Task: estimate the ML-r²SCAN+rVV10 with HSE06 band edges result for InF<sub>3</sub>(10-11)/CaO(100), fit 2.
Answer: valence band step from CaO to InF<sub>3</sub> -3.99 eV

Q: What does ML-HSE06 + spin-orbit coupling give for the Zn<sub>0.625</sub>Mg<sub>0.375</sub>S<sub>0.125</sub>Te<sub>0.875</sub>–InAlAs (In fraction 0.875) heterointerface (substrate: InAs(001)) (remark: this method failed a lab check)?
A: The valence band step from In<sub>0.875</sub>Al<sub>0.125</sub>As to Zn<sub>0.625</sub>Mg<sub>0.375</sub>S<sub>0.125</sub>Te<sub>0.875</sub> is -0.33 eV.

Q: What does ML-HSE06 + spin-orbit coupling give for Al0.125Ga0.875Sb/GaAs0.3125Sb0.6875 on GaP0.25Sb0.75(110) (remark: this method failed a lab check)?
A: The conduction band step from Al<sub>0.125</sub>Ga<sub>0.875</sub>Sb to GaAs<sub>0.3125</sub>Sb<sub>0.6875</sub> is -0.25 eV.

Task: estimate the ML-HSE06 result for Li at the Be position (Li<sub>Be</sub>) in tetragonal K<sub>2</sub>Na<sub>4</sub>Be<sub>2</sub>O<sub>5</sub> in P4<sub>2</sub>/mnm, tetragonal (remark: further charges may be stable).
Answer: acceptor ionization energy (0/-1) 1.20 eV